Estimates from a network trained on simulations for real and hypothetical materials (not calculations).

With ML-r2SCAN+rVV10, we obtain for the Cd (0001)/TiSi2 (001) (C54 type) interface (remark: this method failed a lab check) an interface separation energy of 1.42 J/m^2.
With ML-r2SCAN+rVV10, we obtain for the In (101)/Al-terminated 211 MAX-type Ta2AlC (0001) interface (remark: this method failed a lab check) an interface separation energy of 1.84 J/m^2.
With ML-r2SCAN+rVV10, we obtain for the Mg (0001)/δ-MoN-type MoN (10−10) interface (remark: this method failed a lab check) an interface separation energy of 1.95 J/m^2.
With ML-r2SCAN+rVV10, we obtain for the W (110)/orthorhombic perovskite-type LaInO3 (100) interface (remark: this method failed a lab check) an interface separation energy of 2.78 J/m^2.
Calculations on the Fe (110)/CuAl2-type Ta2Si (101) interface with ML-r2SCAN+rVV10 (remark: this method failed a lab check) yield an interface separation energy of 4.51 J/m^2.
With ML-r2SCAN+rVV10, we obtain for the Ga (010)/shcherbinaite-type V2O5 (001) interface (remark: this method failed a lab check) an interface separation energy of 1.07 J/m^2.
With ML-r2SCAN+rVV10, we obtain for TiAl(101) on ZnAl2O4(001) (spinel structure) (remark: this method failed a lab check) an interface separation energy of 1.33 J/m^2.
Calculations on the Os (0001)/B-terminated aluminium diboride-type NbB2 (0001) interface with ML-r2SCAN+rVV10 (remark: this method failed a lab check) yield an interface separation energy of 4.72 J/m^2.
With ML-r2SCAN+rVV10, we obtain for the Nb (110)/C49-type ZrSi2 (111) interface (remark: this method failed a lab check) an interface separation energy of 3.78 J/m^2.
With ML-r2SCAN+rVV10, we obtain for Cd(0001) on W2C(101) (ζ-Fe2N structure) (remark: this method failed a lab check) an interface separation energy of 2.19 J/m^2.
Calculations on Sn(100) on LaInO3(100) (orthorhombic perovskite structure) with ML-r2SCAN+rVV10 (remark: this method failed a lab check) yield an interface separation energy of 0.98 J/m^2.
With ML-r2SCAN+rVV10, we obtain for the CoAl (110)/GeO2 (101) (rutile type) interface (remark: this method failed a lab check) an interface separation energy of 2.26 J/m^2.
With ML-r2SCAN+rVV10, we obtain for the Ni (001)/scheelite-type CaMoO4 (112) interface (remark: this method failed a lab check) an interface separation energy of 1.15 J/m^2.
With ML-r2SCAN+rVV10, we obtain for the Os (0001)/tugarinovite-type MoO2 (100) interface (remark: this method failed a lab check) an interface separation energy of 2.11 J/m^2.
Calculations on the Ba (110)/bixbyite-type Sc2O3 (110) interface with ML-r2SCAN+rVV10 (remark: this method failed a lab check) yield an interface separation energy of 0.92 J/m^2.
With ML-r2SCAN+rVV10, we obtain for the TiN (001)/Ti-terminated Mn5Si3-type Ti5Si3 (10−11) interface (remark: this method failed a lab check) an interface separation energy of 2.15 J/m^2.
With ML-r2SCAN+rVV10, we obtain for the Al (111)/Zr-terminated orthorhombic perovskite-type CaZrO3 (010) interface (remark: this method failed a lab check) an interface separation energy of 1.21 J/m^2.
Calculations on the Mo (110)/B-terminated aluminium diboride-type TaB2 (0001) interface with ML-r2SCAN+rVV10 (remark: this method failed a lab check) yield an interface separation energy of 5.14 J/m^2.
Calculations on Ir(111) on YTaO4(−111) (M′-fergusonite structure) with ML-r2SCAN+rVV10 (remark: this method failed a lab check) yield an interface separation energy of 1.18 J/m^2.
With ML-r2SCAN+rVV10, we obtain for Ir(111) on Mo-ended SrMoO3(001) (cubic perovskite structure) (remark: this method failed a lab check) an interface separation energy of 2.71 J/m^2.
With ML-r2SCAN+rVV10, we obtain for the Hf (0001)/TiO2-terminated cubic perovskite-type BaTiO3 (001) interface (remark: this method failed a lab check) an interface separation energy of 3.31 J/m^2.
With ML-r2SCAN+rVV10, we obtain for Cu3Au(111) on PbF2(110) (fluorite structure) (remark: this method failed a lab check) an interface separation energy of 0.53 J/m^2.
With ML-r2SCAN+rVV10, we obtain for Ga(010) on Al2SiO5(101) (andalusite structure) (remark: this method failed a lab check) an interface separation energy of 0.65 J/m^2.
With ML-r2SCAN+rVV10, we obtain for the Ir (111)/La-terminated X1 oxyorthosilicate-type La2SiO5 (010) interface (remark: this method failed a lab check) an interface separation energy of 1.10 J/m^2.
With ML-r2SCAN+rVV10, we obtain for the Ni (111)/rock salt-type HfN (110) interface (remark: this method failed a lab check) an interface separation energy of 3.91 J/m^2.
Calculations on the Ta (110)/rhombohedral perovskite-type LaAlO3 (10−10) interface with ML-r2SCAN+rVV10 (remark: this method failed a lab check) yield an interface separation energy of 1.84 J/m^2.
With ML-r2SCAN+rVV10, we obtain for Cu(001) on In2O3(11−20) (corundum structure) (remark: this method failed a lab check) an interface separation energy of 1.65 J/m^2.
Calculations on the Pd (001)/α-MoB-type MoB (112) interface with ML-r2SCAN+rVV10 (remark: this method failed a lab check) yield an interface separation energy of 4.28 J/m^2.
With ML-r2SCAN+rVV10, we obtain for the V (110)/Sr-terminated orthorhombic perovskite-type SrZrO3 (010) interface (remark: this method failed a lab check) an interface separation energy of 1.46 J/m^2.
Calculations on the Pb (111)/fluorite-type SrF2 (110) interface with ML-r2SCAN+rVV10 (remark: this method failed a lab check) yield an interface separation energy of 0.31 J/m^2.
With ML-r2SCAN+rVV10, we obtain for the Ba (110)/N-terminated antiperovskite-type Ti3AlN (001) interface (remark: this method failed a lab check) an interface separation energy of 1.39 J/m^2.